These calculated values have been blurred a little, so none is exact.

For the pairing energy for neutral pair from neutral constituents (energy released on pairing) for a complex of a Ge-on-Ga substitution and H in an interstitial position in wurtzite gallium nitride, the approximate HSE value is about 0.9 eV.
[approximate HSE] The pairing energy for neutral pair from neutral constituents (energy released on pairing) for a complex of a Zr-on-Y substitution and a Zr-on-Y substitution in cubic yttria is 1.11 eV.
Our approximate HSE estimate of the pairing energy for neutral pair from neutral constituents (energy released on pairing) for a complex of a S-on-O substitution and a S-on-O substitution in α-quartz silica (P3$_2$21) is about 0.35 eV.
Note that the approximate HSE pairing energy for neutral pair from neutral constituents (energy released on pairing) for a complex of a Mg-on-Ga substitution and a S-on-N substitution in wurtzite gallium nitride (P6$_3$mc) is 3.2 eV.
The approximate HSE functional places the pairing energy for neutral pair from neutral constituents (energy released on pairing) for Hf on Zr's site next to a vacancy of O in monoclinic ZrO2 (P21/c) at -0.32 eV.
Question: For a complex of a Cl-on-Te substitution and an In-on-Cd substitution in zincblende cadmium telluride (F$\bar{4}$3m), what is the pairing energy for neutral pair from neutral constituents (energy released on pairing) in approximate HSE? Answer: about 0.89 eV.
Approximate HSE puts the pairing energy for neutral pair from neutral constituents (energy released on pairing) for F on C's site next to P on Si's site in 4H-SiC (P63mc) at 1.81 eV.
[approximate HSE] The pairing energy for neutral pair from neutral constituents (energy released on pairing) for a complex of a Ge-on-Al substitution and a Mg-on-Al substitution in w-aluminum nitride is 4.98 eV.
